Predictions of a model fitted to DFT for real and hypothetical materials (not calculations):

According to ML-r2SCAN, C5H4ClNO2 (space group P21/c) has a shear modulus of 6 GPa.

At the ML-r2SCAN level, the (1 1 1) surface plane of TiCo₂Ho (space group No. 51) shows a r²SCAN adsorption energy of H of -1.0 eV.